{"formula": "KYRuH6", "sg": "No. 216", "xc": "ML-r2SCAN meta-GGA", "effective mass of electrons [mₑ]": 0.78}
{"formula": "3C-SiC channel with an a-Sc2Hf2O7 dielectric", "xc": "ML-r2SCAN with hybrid band edges", "remark": "a learned potential made the glass; this method failed a lab check", "conduction band lineup (Sc2Hf2O7 measured from 3C-SiC) [eV]": 2.50}